Properties predicted by machine learning for real and hypothetical materials (not simulated directly).

Formula & Symmetry & Case & Method & Remark & Result \\
\hline
monoclinic CuN$_{2}$O$_{2}$ & C2/m & missing N atom (VN) & ML-HSE06 & further charges may be stable & (+/0) level relative to the valence band maximum 0.62 eV \\
tetragonal Cs$_{2}$Ag$_{22}$S$_{6}$F$_{11}$ & P4/mmm & neutral missing Cs atom (VCs), Cs-rich & ML-r2SCAN & - & defect formation energy 3.88 eV \\
(112)-oriented orthorhombic Ti$_{6}$ON$_{2}$ surface & Pnnm & - & ML-r2SCAN & - & surface energy 2.50 J/m^2 \\
Cr(100)/single-layer antimonene junction & - & - & ML-r2SCAN+rVV10 with HSE06 band edges & this method failed a lab check & Schottky barrier to the conduction band 1.11 eV \\
TiN(110)/single-layer WSSe (S side down) junction & - & - & ML-r2SCAN+rVV10 with HSE06 band edges & this method failed a lab check & Schottky barrier to the conduction band 0.30 eV \\
monoclinic YFeAl$_{11}$ intermetallic & C2/m & (100) slab & ML-r2SCAN & - & electron work function 4.15 eV \\
Nb(111)/Co$_{2}$MnGa(111) stack & - & - & ML-r2SCAN+rVV10 & this method failed a lab check & separation work 5.33 J/m^2 \\
monoclinic C$_{4}$H$_{10}$Al$_{2}$Br$_{2}$N$_{2}$ & C2/c & - & ML-r2SCAN+rVV10 & - & effective mass (holes) 3.8 mₑ \\
PbTiO3/SrTi0.25Ge0.75O3 on K0.5Na0.5NbO3(001) & - & - & an ML model of a dielectric-dependent hybrid with spin–orbit coupling & this method failed a lab check & CBO (second layer − the first layer) 0.59 eV \\
junction between AlSb$_{0.3125}$As$_{0.6875}$ and Cd$_{0.5625}$Mg$_{0.4375}$S$_{0.25}$Se$_{0.75}$, coherently strained to (001)-oriented In$_{0.75}$Al$_{0.25}$As & - & - & ML-HSE06 with spin–orbit coupling & this method failed a lab check & CBO (second layer − the first layer) -0.50 eV \\
Ba$_{2}$TiSi$_{2}$O$_{8}$(100) on a HfSe$_{2}$(0001) substrate & - & - & ML-r2SCAN+rVV10 with HSE06 band edges & - & VBO (film − the substrate) -2.71 eV \\
MgTa on top of amorphous Al$_{2}$O$_{3}$ & - & - & ML-r2SCAN & a learned potential made the glass & unrelaxed work of adhesion 1.68 J/m^2 \\
tetragonal CaMgP$_{3}$Rh$_{5}$O$_{17}$ & I4$_{1}$md & - & ML-r2SCAN & - & static ε$_{r}$ 13.1 \\
Sc14Mn8Ga7SiC7 & I-43m & - & ML-r2SCAN & - & plasma frequency ω$_{p}$ 1.25 eV \\
LaMg$_{2}$(110) on top of LaSeF(10$\bar{1}$0) & - & - & ML-r2SCAN+rVV10 with HSE06 band edges & this method failed a lab check & Schottky barrier to the conduction band -0.04 eV \\
NbS$_{2}$/single-layer GeS junction & - & - & ML-r2SCAN+rVV10 with HSE06 band edges & this method failed a lab check & Schottky barrier to the conduction band 2.21 eV \\